| Formula | Symmetry | System | Theory | Remark | Result |
|---|---|---|---|---|---|
| YAsO4 | I41/a | Mg on Y's site, in the growth that favours it most | ML-r2SCAN with HSE06 band edges | further charges may be stable | formation energy with the Fermi level at midgap 0.75 eV |
| Nb₂₉B₂Pt₇C₂₁ | R3̄m | - | ML-r2SCAN, from the Fermi surface | - | direction-averaged plasma frequency 2.77 eV |
| Bi₃GaTe₆ | Cm | - | ML-DFT-HSE06 | - | predicted electronic band gap 0.63 eV |
| Hf₂Si/GaP(001) interface | - | - | ML-DFT-r2SCAN | - | interfacial energy 0.45 J/m² |
| Al₂O₃/MoZn interface | - | - | ML-DFT-r2SCAN | a learned potential made the glass | unrelaxed work of separation 0.98 J/m² |
| Tl₄Te₄O₁₃ | R3̄m | neutral oxygen vacancy, μ_O at the O-rich limit | ML-DFT-r2SCAN | - | energy of formation 1.66 eV |
| Os(0001) contact to 1L-GaTe | - | - | ML-r2SCAN+rVV10 with HSE06 band edges | this method failed a lab check | φBn 0.74 eV |
| NdS₂(100) (P2₁/c) on top of La₂O₂Se(0001) (P3̄m1) | - | - | ML-r2SCAN+rVV10 | this method failed a lab check | W_sep 0.85 J/m² |
| Sr₃Ga₃SbSi₂O₁₄ | P321 | magnesium replacing gallium | ML-DFT-HSE06 | further charges may be stable | (-1/0) thermodynamic transition level above the valence band edge 1.08 eV |
| TaSiRhAu₈ | Pm3̄m | - | ML-DFT-r2SCAN | - | unscreened plasma frequency 3.81 eV |
| Ca₂Ta₂C₃ | C2/m | - | ML-DFT-r2SCAN | - | resistivity ρ at 300 K 43.4 uOhm cm |
| amorphous As27Ge36Sb37 | - | - | ML-r2SCAN+rVV10 | a learned potential made the glass | formation energy per atom 0.13 eV atom⁻¹ |
| P4/nmm TmOI(001) on F-43m GaP(110) | - | - | ML-r2SCAN+rVV10 | this method failed a lab check | W_sep 0.19 J/m² |
| a-Sn₀.₂₆Si₀.₃₆Te₀.₃₈ | - | - | ML-r2SCAN+rVV10 | a learned potential made the glass | E-modulus 33.5 GPa |
| Al₃InSb₂As₂ | P1 | - | ML-r2SCAN+rVV10 | without LO-TO splitting | highest Γ-point phonon frequency 352 cm⁻¹ |
| Zr₀.₆₄W₀.₁₉Si₀.₁₇ amorphous alloy | - | - | ML-DFT-r2SCAN | a learned potential made the glass | density ρ 8.09 g/cm^3 |